{"compound": "interface between Ni(001) and TiB(101)", "method": "ML-r2SCAN+rVV10", "remark": "this method failed a lab check", "interfacial cleavage energy [J m⁻²]": 4.7}
{"compound": "α-Ga2O3(11-20) covered by VRh3", "method": "ML-DFT (r2SCAN)", "specific interfacial energy [J m⁻²]": 1.0}
{"compound": "melt-quenched amorphous 68.4ZnO–24.6SnO2–7Ga2O3 (mol%)", "method": "ML-r2SCAN+rVV10", "remark": "a learned potential made the glass", "energy of formation [eV atom⁻¹]": -1.7}
{"compound": "melt-quenched amorphous 73.4SiO2–19Y2O3–7.6Ta2O5 (mol%)", "method": "an ML model of a learned potential", "mass per unit volume [g/cm^3]": 3.8}
{"compound": "B2 NdHg(111) covered by tetragonal TlInTe2(110)", "method": "ML-r2SCAN+rVV10", "remark": "this method failed a lab check", "work of separation (WoS) [J m⁻²]": 1.5}
{"compound": "(100)-oriented Ti2V4C3P3 surface", "space_group": "#15", "method": "ML-RPBE", "ΔE_Cl (RPBE) [eV]": -1.3}
{"compound": "I4/mmm Ba2PbO4(001) on F-43m CdSe(100)", "method": "ML-r2SCAN+rVV10", "remark": "this method failed a lab check", "work of separation (WoS) [J m⁻²]": 0.8}
{"compound": "C6H12N2O8S3Zn", "space_group": "#4", "method": "ML-r2SCAN+rVV10", "shear modulus G [GPa]": 11}
{"compound": "(100)-oriented CoAu2Zn8 surface", "space_group": "#71", "method": "ML-RPBE", "ΔE_H (RPBE) [eV]": 0.0}
{"compound": "Ra3Al3N5", "space_group": "#15", "method": "ML-DFT (r2SCAN)", "isotope-pure κ_ph at room temperature, averaged over directions (BTE, r2SCAN) [W m-1 K-1]": 2.1}
{"compound": "monolayer Bi2Se3 on Zn(0001)", "method": "ML-r2SCAN+rVV10 with HSE06 band edges", "remark": "this method failed a lab check", "electron Schottky barrier [eV]": -0.8}
{"compound": "LaCu2Sn", "space_group": "#59", "method": "ML-DFT (r2SCAN)", "K_0 [GPa]": 77}
{"compound": "Nb3Zn2Ru", "space_group": "P4/mmm", "system": "(203) surface", "method": "ML-DFT (r2SCAN)", "work function Φ [eV]": 4.2}
{"compound": "TmAg3PdO4", "space_group": "#15", "method": "ML-DFT (r2SCAN)", "remark": "4f levels left out", "estimated bandgap [eV]": 0.8}
{"compound": "lanthanum metal", "space_group": "#191", "system": "single nickel impurity atom", "method": "ML-DFT (r2SCAN)", "enthalpy of solution from the pure element [eV]": 0.2}
{"compound": "O-terminated diamond(111) covered by W", "method": "ML-r2SCAN with HSE06 band edges", "remark": "this method failed a lab check", "electron Schottky barrier [eV]": 3.2}
{"compound": "interface between Al(111) and K-terminated KMgF3(001)", "method": "ML-r2SCAN+rVV10 with HSE06 band edges", "electron Schottky barrier [eV]": 3.7}
{"compound": "RhIr/SiO2 interface", "method": "ML-DFT (r2SCAN)", "remark": "a learned potential made the glass; this method failed a lab check", "effective work function (EWF) [eV]": 4.7}
{"compound": "AlGaN2(000-1) covered by Zr3Au", "method": "ML-DFT (r2SCAN)", "specific interfacial energy [J m⁻²]": -0.6}
{"compound": "rock-salt NiO(100) covered by CaF2-type NiSi2(110)", "method": "ML-r2SCAN+rVV10", "remark": "this method failed a lab check", "work of separation (WoS) [J m⁻²]": 1.2}
{"compound": "β-AlxIn1−xGaO3 (x = 0.5)/β-(AlxIn1−x)2O3 (x = 0.75) heterojunction (substrate: β-Al1.25Ga0.75O3(010))", "method": "an ML model of a dielectric-dependent hybrid + SOC", "remark": "this method failed a lab check", "conduction band offset (second layer relative to the first layer) [eV]": 1.0}
{"compound": "I4/mcm Co2B(110) on Ia-3 Lu2O3(110)", "method": "ML-r2SCAN+rVV10", "remark": "this method failed a lab check", "work of separation (WoS) [J m⁻²]": 2.2}
{"compound": "Y8Te4SeS3", "space_group": "#166", "method": "ML-r2SCAN+rVV10", "ΔH_f [eV atom⁻¹]": -1.9}
{"compound": "hexagonal Er3CuSnS7", "space_group": "P63", "system": "substitutional Fe impurity at the Er site", "method": "ML-r2SCAN with HSE06 band edges", "remark": "further charges may be stable; 4f levels left out", "(0/-) thermodynamic transition level above the valence band edge [eV]": 1.2}